Estimates, from a fitted model

Each compound, then its ML-estimated bandgap [eV]
Ag5C6H8N3O11W2, 3.09
Cu1.8Mn0.2O, 2.36
Bi1 O3 Rh1, 1.03
Cs2AgBiBr5.55I0.45, 2.20
In6Cu2SnSe12, 1.04
K2.88Br0.12ScV2O8, 3.22
Cs2AgBi0.26Sb0.74Br6, 2.14
R-3m SrMnS2, 2.51
Rb0.11Cs0.89PbI3, 1.85
AlF2.3H0.7, 8.55
Se5 Y2, 0.97
Cd1 Co2 Mg2 Te5, 1.19
AlAs0.9Sb0.1, 1.93
Bi0.2Sb1.8Se2.73S0.27, 1.07
Ga0.2MnLu0.8S4, 1.82
Cd0.2In2.4Ag0.4Se2.68Te1.32, 1.18
Pb0.94Sr0.06S, 0.63
Br1 Cl6 S1 Sc3, 3.69
Ba2Sb2Te5, 0.67
Co1 La2 O6 Si1, 2.67
B1 Br2 Na1 Se3 Zn2, 3.85
Sr3N0.94O0.04Bi0.7Y0.3, 0.54
B2 H4 Ni1 O4 Si1, 4.94
cubic P1 Rb3 Se3 (#198), 2.67
Ba4InTaTe8, 0.87
Pd3 S4 Sb1, 0.92
Sm0.2In0.8GaAlSb3, 0.65
Ba8Al2Ir0.96Pt0.04O14, 0.93
Ba2BiGa0.2In0.8Te5, 1.12
AlCu0.97Ag0.03Se2, 2.68
AgAs0.9Bi0.1Se2, 1.08
N3 O12 Sn2 Sr5 V3, 2.09